TmFe6Ba6 (P6/mmm) by ML-r2SCAN (remark: 4f moments left out) => min(E_non-FM) − EFM -14 meV per magnetic atom